formula, symmetry, functional, c-axis refractive index at 589 nm
ZnAl3O7, R-3, ML-r2SCAN+U shifted to the HSE06 gap, 1.83
K2AcLaHf2Al4S14, Cmcm, ML-r2SCAN+rVV10 shifted to the HSE06 gap, 2.38
In3SeBr7, P3m1, ML-r2SCAN+rVV10 shifted to the HSE06 gap, 2.22
CsLi2InCl6, R3, ML-r2SCAN+rVV10 shifted to the HSE06 gap, 1.73
C19H18ClSeO, P2_1, ML-r2SCAN+rVV10 shifted to the HSE06 gap, 1.88
SrDy2SnS6, R3, ML-r2SCAN+rVV10 shifted to the HSE06 gap, 2.63
Cs2NaLiZr2F12, C2, ML-r2SCAN shifted to the HSE06 gap, 1.45
Ca2ZrTiO6, P-1, ML-r2SCAN shifted to the HSE06 gap, 2.16